Machine-learning estimates, not calculations

Calculations on Bi(0001) on LaInO3(100) (orthorhombic perovskite structure) with estimated r²SCAN+rVV10 (remark: this method failed a lab check: a work of adhesion's change between two substrates) yield an interfacial cleavage energy of 0.5 J/m2.
Calculations on a film of cubic Cr$_{3}$Si(110) on hexagonal TaB$_{2}$(10$\bar{1}$2) with estimated r²SCAN+rVV10 yield a work of separation (WoS) of 5.38 J/m2.
Calculations on a film of rhombohedral RbSmS$_{2}$(0001) on orthorhombic CsS(101) with estimated r²SCAN+rVV10 yield a work of separation (WoS) of 0.49 J/m2.
Calculations on a film of orthorhombic Pd$_{3}$S(001) on cubic TmTl(100) with estimated r²SCAN+rVV10 yield a work of separation (WoS) of 3.98 J/m2.
Calculations on I4/mmm In(001) on P63/mmc PdTe(10-11) with estimated r²SCAN+rVV10 yield a work of separation (WoS) of 1.53 J/m2.
With estimated r²SCAN+rVV10, we obtain for a film of cubic PrCd(110) on tetragonal Pt$_{2}$Si(101) a work of separation (WoS) of 2.91 J/m2.
With estimated r²SCAN+rVV10, we obtain for P4/mbm Mo3B2(100) on P-3m1 MgCl2(0001) (remark: this method failed a lab check: work of separation) a work of separation (WoS) of 0.51 J/m2.
Calculations on a film of tetragonal SnO$_{2}$(100) on cubic PbTe(100) with estimated r²SCAN+rVV10 yield a work of separation (WoS) of 0.45 J/m2.
With estimated r²SCAN+rVV10, we obtain for a film of cubic V(110) on cubic Th(111) a work of separation (WoS) of 3.13 J/m2.
With estimated r²SCAN+rVV10, we obtain for I41/amd YSi2(001) on R-3m Ba2NF(10-14) (remark: this method failed a lab check: work of separation) a work of separation (WoS) of 1.63 J/m2.
With estimated r²SCAN+rVV10, we obtain for a film of tetragonal MgF$_{2}$(110) on trigonal Er$_{2}$O$_{2}$Se(0001) a work of separation (WoS) of 0.88 J/m2.
With estimated r²SCAN+rVV10, we obtain for the Pd$_{2}$Si(10$\bar{1}$1)–In(101) interface (remark: this method has passed no lab check, and failed one on pairs that react) an interfacial cleavage energy of 1.94 J/m2.
Calculations on Fd-3m ScNi2(110) on P-4m2 InGaAs2(100) [zincblende (110)] with estimated r²SCAN+rVV10 (remark: this method failed a lab check: work of separation) yield a work of separation (WoS) of 2.8 J/m2.
Calculations on Ca(001) on TaN-ended TaN(10−11) (tungsten carbide structure) with estimated r²SCAN+rVV10 (remark: this method has passed no lab check, and failed one on pairs that react) yield an interfacial cleavage energy of 2.64 J/m2.
With estimated r²SCAN+rVV10, we obtain for a film of orthorhombic ZrPtGe(100) on orthorhombic RuGa$_{2}$(111) (remark: this method failed a lab check: work of separation) a work of separation (WoS) of 3.48 J/m2.
Calculations on Pm-3m TiRe(100) on Pm-3m Pd3Sn(111) with estimated r²SCAN+rVV10 yield a work of separation (WoS) of 3.85 J/m2.
Calculations on a film of rhombohedral Ti$_{8}$C$_{5}$(01$\bar{1}$2) on cubic ScSe(100) with estimated r²SCAN+rVV10 yield a work of separation (WoS) of 1.4 J/m2.
Calculations on a film of tetragonal Sr$_{3}$Ti$_{2}$O$_{7}$(001) on tetragonal WO$_{3}$(001) with estimated r²SCAN+rVV10 yield a work of separation (WoS) of 0.47 J/m2.
Calculations on a film of monoclinic Ir$_{4}$Si$_{5}$(001) on monoclinic Pt$_{6}$Si$_{5}$(001) with estimated r²SCAN+rVV10 yield a work of separation (WoS) of 3.48 J/m2.
With estimated r²SCAN+rVV10, we obtain for a film of hexagonal AlB$_{2}$(0001) on rhombohedral RbPrSe$_{2}$(0001) (remark: this method failed a lab check: work of separation) a work of separation (WoS) of 0.4 J/m2.
Calculations on a film of orthorhombic Ir$_{3}$Si$_{4}$(100) on cubic ThRh$_{3}$(100) with estimated r²SCAN+rVV10 yield a work of separation (WoS) of 5.44 J/m2.
Calculations on P4/mmm TiAl(001) on Pm-3m YZn(110) with estimated r²SCAN+rVV10 yield a work of separation (WoS) of 3.04 J/m2.
Calculations on a film of tetragonal V$_{8}$N(100) on trigonal CaO$_{2}$H$_{2}$(0001) with estimated r²SCAN+rVV10 (remark: this method failed a lab check: work of separation) yield a work of separation (WoS) of 0.83 J/m2.
With estimated r²SCAN+rVV10, we obtain for P42/mnm MoO2(100) on P63/mmc PdTe(0001) a work of separation (WoS) of 0.98 J/m2.